Surrogate-model predictions

- I41/amd YSi2(001) on I-4 Cu2ZnGeTe4(001): ML-estimated r2SCAN+rVV10 (remark: this method failed a lab check: work of separation) work of separation (WoS) 1.05 J/m²
- Pm-3n W(100) on Pnma TiB(001): ML-estimated r2SCAN+rVV10 work of separation (WoS) 5.03 J/m²
- R-3m KTbS<sub>2</sub>(10-14)/Fm-3m AgCl(110): ML-estimated r2SCAN+rVV10 work of separation (WoS) 0.94 J/m²
- P4<sub>1</sub>32 Ta<sub>3</sub>Al<sub>2</sub>C(110)/P-4m2 AlInAs<sub>2</sub>(100) [zincblende (110)]: ML-estimated r2SCAN+rVV10 (remark: this method failed a lab check: work of separation) work of separation (WoS) 2.2 J/m²
- MnP-type PdSi(011)/Al<sub>3</sub>Sc(111) interface: ML-estimated r2SCAN+rVV10 (remark: this method has passed no lab check, and failed one on pairs that react) interfacial cleavage energy 2.57 J/m²
- Bi(0001) on TiO2-ended SrTiO3(001) (cubic perovskite structure): ML-estimated r2SCAN+rVV10 (remark: this method failed a lab check: a work of adhesion's change between two substrates) interfacial cleavage energy 0.41 J/m²
- Pm-3m CsHgF<sub>3</sub>(100)/P6<sub>3</sub>mc BeO(11-20): ML-estimated r2SCAN+rVV10 work of separation (WoS) 1.49 J/m²
- R-3m Y2C(0001) on Pm-3n Nb3Ge(111): ML-estimated r2SCAN+rVV10 work of separation (WoS) 2.53 J/m²
- R-3m Ba<sub>2</sub>PCl(0001)/R-3m NaHoS<sub>2</sub>(0001): ML-estimated r2SCAN+rVV10 work of separation (WoS) 0.12 J/m²
- I41/amd YSi2(001) on P63mc KSnAs(10-10): ML-estimated r2SCAN+rVV10 (remark: this method failed a lab check: work of separation) work of separation (WoS) 0.8 J/m²
- Fm-3m Cu(111)/P-62m Pd<sub>2</sub>Si(10-10): ML-estimated r2SCAN+rVV10 work of separation (WoS) 3.09 J/m²
- P6<sub>3</sub>/mmc Ho(0001)/Pnma Ni<sub>2</sub>Ge(101): ML-estimated r2SCAN+rVV10 work of separation (WoS) 3.47 J/m²
- I4<sub>1</sub>md NbP(101)/F-43m InP(110): ML-estimated r2SCAN+rVV10 (remark: this method failed a lab check: work of separation) work of separation (WoS) 1.91 J/m²
- I4/m Nb<sub>5</sub>Se<sub>4</sub>(110)/R-3m CdCN<sub>2</sub>(01-12): ML-estimated r2SCAN+rVV10 (remark: this method failed a lab check: work of separation) work of separation (WoS) 0.92 J/m²
- Im-3m W(100)/P2<sub>1</sub>/m ZrTe<sub>3</sub>(001): ML-estimated r2SCAN+rVV10 work of separation (WoS) 2.24 J/m²
- Fm-3m Pb(111)/P6<sub>3</sub>/mmc V<sub>2</sub>AlC(0001): ML-estimated r2SCAN+rVV10 work of separation (WoS) 2.78 J/m²
- ZrO<sub>2</sub>(101) (tetragonal zirconia type)/Pt<sub>3</sub>Sn(111) interface: ML-estimated r2SCAN+rVV10 (remark: this method failed a lab check: a work of adhesion's change between two substrates) interfacial cleavage energy 0.93 J/m²
- Pmc21 ScAlN2(010) [wurtzite (10-10)] on P21/c Ba3P14(010): ML-estimated r2SCAN+rVV10 work of separation (WoS) 1.13 J/m²
- Fm-3m TaN(100) on Pnma CaSnO3(001): ML-estimated r2SCAN+rVV10 (remark: this method failed a lab check: work of separation) work of separation (WoS) 3.07 J/m²
- P6/mmm HfB<sub>2</sub>(11-20)/Pm-3n Nb<sub>3</sub>Au(100): ML-estimated r2SCAN+rVV10 work of separation (WoS) 4.95 J/m²
- P6<sub>3</sub>/mmc Ti<sub>2</sub>AlN(0001)/Pm-3m FeNi<sub>3</sub>(110): ML-estimated r2SCAN+rVV10 work of separation (WoS) 5.17 J/m²
- I4/mmm MoSi<sub>2</sub>(101)/P6<sub>3</sub>/mmc Zn(0001): ML-estimated r2SCAN+rVV10 work of separation (WoS) 1.93 J/m²
- Pnma Cs<sub>2</sub>S(100)/Pna2<sub>1</sub> MgSiN<sub>2</sub>(010): ML-estimated r2SCAN+rVV10 work of separation (WoS) 0.55 J/m²
- P4/mmm FePd(001) on I4/mcm AgAuF4(110): ML-estimated r2SCAN+rVV10 (remark: this method failed a lab check: work of separation) work of separation (WoS) 3 J/m²